A fitted model's guesses for real and hypothetical materials.

Sn7CuIr8F48 (P1) by ML-DFT-HSE06 → predicted E_g 1.17 eV
PtPb3C4 (Pmc21, no. 26) by ML-G0W0 with spin-orbit coupling → predicted E_g 0.62 eV
Na2SbPTe4 (P2/m, no. 10) by ML-DFT-HSE06 → predicted E_g 0.77 eV
SiGeSe4 (I-4, no. 82) by ML-GW (G0W0 from r2SCAN) → predicted E_g 3.04 eV
Na2Ag2NpS4 (P1) by ML-DFT-HSE06 → predicted E_g 1.78 eV
Pa2Br4Cl4O (Pnma) by ML-DFT-HSE06 → predicted E_g 3.24 eV
Ba4PtO6 (R-3c, no. 167) by ML-DFT-HSE06 → predicted E_g 3.52 eV
SrCdS2 (R-3m, no. 166) by ML-DFT-HSE06 → predicted E_g 3.06 eV
GaSBr (Pca21) by ML-HSE06+D3 → predicted E_g 3.87 eV
LiTl3U2Te6 (C2/m, no. 12) by ML-DFT-HSE06 → predicted E_g 0.94 eV
Sr2LaWO6 (C2/m, no. 12) by ML-DFT-HSE06 → predicted E_g 1.28 eV
Na5LiB6O12 (C2) by ML-DFT-HSE06 → predicted E_g 6.17 eV
Sr2RuH6 (Fm-3m, no. 225) by ML-DFT-HSE06 → predicted E_g 3.80 eV
CdMg4O5 (I-4m2) by ML-DD-RSH-CAM with spin-orbit coupling → predicted E_g 5.17 eV
Y2Al3S12 (P-1, no. 2) by ML-DFT-HSE06 → predicted E_g 2.04 eV
NaCdZnAlS4 (I-4) by ML-DFT-HSE06 → predicted E_g 3.38 eV
Ra12TaNb7Mo4O36 (I4/mmm, no. 139) by ML-DFT-HSE06 → predicted E_g 0.00 eV
C6H4ClIO (P21/c, no. 14) by ML-DFT-HSE06 → predicted E_g 3.87 eV
TlBi2In3S9 (P21/m, no. 11) by ML-DFT-HSE06 → predicted E_g 1.92 eV
AgInSi2As4 (I-4, no. 82) by ML-HSE06 with spin-orbit coupling → predicted E_g 0.85 eV
KLi2HoCo2S6 (P-3m1, no. 164) by ML-QSGW (remark: 4f levels left out) → predicted E_g 2.69 eV
MnFeF6 (C2/c, no. 15) by ML-DFT-HSE06 → predicted E_g 2.97 eV
SrPd5Ge3 (P-62m) by ML-DFT-HSE06 → predicted E_g 0.00 eV
boron subphosphide (B6P) (R-3m, no. 166) by ML-GW (G0W0 from r2SCAN) → predicted E_g 3.53 eV
Na6Hf3Ag3BiCl25 (C2/m, no. 12) by ML-DFT-HSE06 → predicted E_g 0.12 eV
ZnTeF6 (R-3, no. 148) by ML-DFT-HSE06 → predicted E_g 4.90 eV
Ba6Te5Se (C2/m, no. 12) by ML-DFT-HSE06 → predicted E_g 2.35 eV
Li2SrGeSe4 (I-42m, no. 121) by ML-DFT-HSE06 → predicted E_g 2.22 eV
AgPt17Sb6S36 (Pm) by ML-HSEsol → predicted E_g 0.00 eV
C4H6Se4 (P21/c) by ML-DFT-HSE06 → predicted E_g 2.34 eV
Rb2AgSbO4 (Imm2, no. 44) by ML-DFT-HSE06 → predicted E_g 2.39 eV
NiTi3S6 (R-3, no. 148) by ML-DFT-HSE06 → predicted E_g 0.00 eV